Machine-learning estimates, not calculations

strontium disulfide (001) on top of barium zirconate (110) by ML-r²SCAN+rVV10 => work of separation 1.15 J/m²
lanthanum indate (001) on top of NiSi3P4(102) by ML-r²SCAN+rVV10 => work of separation 1.48 J/m²
scandium diboride (10-11) on top of NbRh3(110) by ML-r²SCAN+rVV10 => work of separation 4.15 J/m²
P63/mmc Ti2AlC(0001) on P42/mnm Ti2N(110) by ML-r²SCAN+rVV10 => work of separation 3.43 J/m²
Th2N2Te(101) on top of Ag2BaSnS4(010) by ML-r²SCAN+rVV10 => work of separation 0.63 J/m²
chromium(110) on top of Nb3Si2(110) by ML-r²SCAN+rVV10 => work of separation 4.15 J/m²
MgPd(110) on top of nickel disilicide (110) by ML-r²SCAN+rVV10 => work of separation 2.53 J/m²
lanthanum tristannide (111) on top of KErS2(0001) by ML-r²SCAN+rVV10 (remark: this method failed a lab check: work of separation) => work of separation 0.28 J/m²
zirconium dodecaboride (111) on top of silver iodide (110) by ML-r²SCAN+rVV10 (remark: this method failed a lab check: work of separation) => work of separation 0.92 J/m²
ZrRh3(100) on top of ruthenium(0001) by ML-r²SCAN+rVV10 => work of separation 4.77 J/m²
iridium(111) coating on indium tantalate (−111) by ML-r²SCAN+rVV10 (remark: this method failed a lab check: a work of adhesion's change between two substrates) => work of separation 1.34 J/m²
C2/c Ta6S(100) on Fm-3m HfB12(110) by ML-r²SCAN+rVV10 => work of separation 4.91 J/m²
CuAu3(111) on top of magnesium tungstate (110) by ML-r²SCAN+rVV10 (remark: this method failed a lab check: work of separation) => work of separation 0.61 J/m²
zirconium monotelluride (10-10) on top of Hf5Al3N(10-10) by ML-r²SCAN+rVV10 => work of separation 1.28 J/m²
SrHg(100) on top of zirconium carbide (100) by ML-r²SCAN+rVV10 => work of separation 1.41 J/m²
P63mc CuI(10-10) on R-3m Bi2Se3(0001) by ML-r²SCAN+rVV10 => work of separation 0.33 J/m²
molybdenum mononitride (11-20) on top of LaPd3(111) by ML-r²SCAN+rVV10 => work of separation 3.09 J/m²
titanium nickel tin (110) on top of magnesium aluminate (110) by ML-r²SCAN+rVV10 => work of separation 2.02 J/m²
hafnium monosilicide (001) on top of tungsten diselenide (0001) by ML-r²SCAN+rVV10 (remark: this method failed a lab check: work of separation) => work of separation 0.59 J/m²
Mo3Te4(10-11) on top of technetium(10-11) by ML-r²SCAN+rVV10 => work of separation 2.36 J/m²
lanthanum(001) coating on B-terminated vanadium diboride (0001) by ML-r²SCAN+rVV10 (remark: this method has passed no lab check, and failed one on pairs that react) => work of separation 4.02 J/m²
Ti5Se4(110) on top of rhombohedral indium monoselenide (0001) by ML-r²SCAN+rVV10 (remark: this method failed a lab check: work of separation) => work of separation 0.36 J/m²
C2/m CoGe(100) on I4/mmm MoSi2(001) by ML-r²SCAN+rVV10 => work of separation 3.03 J/m²
barium oxide (100) on top of yttrium scandate (100) by ML-r²SCAN+rVV10 => work of separation 1.05 J/m²
P-3m1 TiTe2(0001) on Fm-3m LaTe(100) by ML-r²SCAN+rVV10 => work of separation 1.11 J/m²
lanthanum tantalate (100) on top of Bi2Al4O9(010) by ML-r²SCAN+rVV10 => work of separation 0.83 J/m²
Fm-3m ThN(100) on Pnnm NiSb2(010) by ML-r²SCAN+rVV10 => work of separation 1.7 J/m²
cadmium(10-10) on top of FeAl6(001) by ML-r²SCAN+rVV10 => work of separation 1.72 J/m²
ScNi2(111) on top of lithium orthotantalate (001) by ML-r²SCAN+rVV10 (remark: this method failed a lab check: work of separation) => work of separation 1.58 J/m²
Ti3O(10-10) on top of beryllium silicon nitride (010) by ML-r²SCAN+rVV10 (remark: this method failed a lab check: work of separation) => work of separation 3.8 J/m²
P63/mmc Nb2AlC(0001) on Fm-3m K2Se(110) by ML-r²SCAN+rVV10 (remark: this method failed a lab check: work of separation) => work of separation 1.29 J/m²
strontium indate (001) on top of barium trisulfide (001) by ML-r²SCAN+rVV10 => work of separation 0.87 J/m²